# Approximate values from a learned model for known or invented materials (not calculations)

ML-r²SCAN with HSE06 band edges predicts that a vacancy on the nitrogen sublattice in BN (R3m, no. 160) (growth conditions most conducive to defect formation) (remark: further charges may be stable) has a formation energy with Fermi level in mid gap of 4.41 eV.

ML-r²SCAN with HSE06 band edges gives antimony incorporated on the tellurium sublattice in CaTe2O5 (P21/c, no. 14) (growth conditions most conducive to defect formation) (remark: further charges may be stable) a formation energy with Fermi level in mid gap of 0.83 eV.

an ML model of the study of a defect (r²SCAN+rVV10, against HSE06's band edges) predicts that sodium incorporated on the barium sublattice in BaAgSCl (P4/nmm, no. 129) (remark: further charges may be stable) has a defect's formation energy in mid-gap, under the growth that favours it of 0.04 eV.

an ML model of the study of a defect (r²SCAN, against HSE06's band edges) gives magnesium incorporated on the gadolinium sublattice in KGdSiO4 (Pnma, no. 62) (remark: further charges may be stable) a defect's formation energy in mid-gap, under the growth that favours it of 0.10 eV.

ML-r²SCAN+rVV10 with HSE06 band edges predicts that a vacancy on the selenium sublattice in Ag2CaSiTe3Se (Cm, no. 8) (growth conditions most conducive to defect formation) (remark: further charges may be stable) has a formation energy with Fermi level in mid gap of 1.58 eV.

ML-r²SCAN with HSE06 band edges predicts that phosphorus incorporated on the silicon sublattice in Bi2Si2O7 (C2/m, no. 12) (growth conditions most conducive to defect formation) (remark: further charges may be stable) has a formation energy with Fermi level in mid gap of -0.02 eV.

ML-r²SCAN+rVV10 with HSE06 band edges predicts that sodium incorporated on the cadmium sublattice in CdZnSe2 (I-42d, no. 122) (growth conditions most conducive to defect formation) (remark: further charges may be stable) has a formation energy with Fermi level in mid gap of 0.51 eV.

ML-r²SCAN with HSE06 band edges gives palladium incorporated on the arsenic sublattice in FeAs4 (C2221, no. 20) (growth conditions most conducive to defect formation) (remark: further charges may be stable) a formation energy with Fermi level in mid gap of 1.82 eV.